Rough figures, taken from calculations and perturbed at random

With approximate HSE, we obtain for a complex of a magnesium dopant on a hafnium site and an interstitial lithium atom (Mg(Hf)–Liᵢ) in monoclinic hafnia (space group P2₁/c) (remark: at or just beyond a band edge in HSE06) an ε(-/2-) − Ev of 6.05 eV.